Task: estimate the ML-r²SCAN+rVV10 with HSE06 band edges result for the LiTaO$_{3}$ (10−10) (lithium niobate type)–Bi (0001) interface.
Answer: Φ$_{Bn}$ 1.58 eV

Task: estimate the ML-r²SCAN+rVV10 result for S and Se on each other's sites in MnSeS (R3m) (charge: 0).
Answer: antisite pair formation energy (nearby sites) -0.03 eV

Q: What does ML-DFT (r2SCAN) give for a film of crystalline CrMo on HfO$_{2}$ (remark: a learned potential made the glass; this method failed a lab check)?
A: The effective work function of the metal on the dielectric is 3.96 eV.

Q: What does ML-DFT (r2SCAN) give for the (201) surface of Sc2CoGa (P4/mmm)?
A: The surface formation energy is 1.72 J m⁻².

Task: estimate the ML-r²SCAN+rVV10 result for Zr2Ge6Bi4MoPt (C2/m).
Answer: bulk modulus B$_{0}$ 92 GPa

Task: estimate the ML-r²SCAN+rVV10 result for a film of cubic TiN (100) on hexagonal InN (10-10) (remark: this method failed a lab check).
Answer: ideal work of separation (W$_{sep}$) 1.70 J m⁻²

Q: What does ML-r²SCAN+rVV10 give for Ti$_{20.5}$B$_{8.3}$Hf$_{5.9}$O$_{65.3}$ glass (remark: a learned potential made the glass)?
A: The Young's modulus (Y) is 111 GPa.

Q: What does ML-HSE06 with spin–orbit coupling give for an InAs$_{1-x}$P$_{x}$ (x = 0.8125)/In$_{0.1875}$Al$_{0.3125}$Ga$_{0.5}$As heterostructure, pseudomorphic on GaAs(001) (remark: this method failed a lab check)?
A: The valence band lineup (first layer measured from the second layer) is -0.06 eV.

Q: What does ML-r²SCAN+U+rVV10 give for the (0001) surface of K2SiF6 (P-3m1)?
A: The ionization potential is 8.08 eV.

Task: estimate the ML-r²SCAN+rVV10 with HSE06 band edges result for R-3c PrAlO3(10-11) on F-43m GaSb(110) (remark: 4f levels left out).
Answer: valence band lineup (film measured from the substrate) -3.82 eV

Task: estimate the ML-DFT (r2SCAN) result for SrCaHfSiH$_{6}$Ru$_{3}$ (P-1, no. 2).
Answer: bulk modulus B$_{0}$ 89 GPa

Task: estimate the ML-r²SCAN with HSE06 band edges result for a NiZn/AlGaN$_{2}$ (0001) stack (remark: this method failed a lab check).
Answer: Φ$_{Bn}$ 1.74 eV

Q: What does ML-r²SCAN+U give for KNaWF$_{6}$ (Pm, no. 6)?
A: The predicted VBM–CBM gap is 2.53 eV.

Q: What does ML-hybrid DFT (HSE06) give for Pu2Ti2Tl2CCl9 (Cm)?
A: The predicted VBM–CBM gap is 1.34 eV.

Q: What does ML-r²SCAN+rVV10 with HSE06 band edges give for P63/mmc Ta4AlC3(0001) on F-43m VFeSb(110) (remark: this method failed a lab check)?
A: The Φ$_{Bn}$ is 0.57 eV.

Q: What does ML-r²SCAN+rVV10 with HSE06 band edges give for Pnma Co2Si(101) on R3m InGaZnO4(11-20) (remark: this method failed a lab check)?
A: The Φ$_{Bn}$ is 0.09 eV.